Estimates from a network trained on simulations for real and hypothetical materials (not simulated directly):

We ran ML-r2SCAN on the Al_Ag + Ag_Al antisite pair in cubic AlAg (Pm-3m, no. 221) (charge: 0) and found that its formation energy of a pair of neighbouring anti-site defects is 0.55 eV.
We ran ML-r2SCAN on the P_Na + Na_P antisite pair in hexagonal Na2P (P-6m2, no. 187) (charge: 0) and found that its formation energy of a pair of neighbouring anti-site defects is 2.75 eV.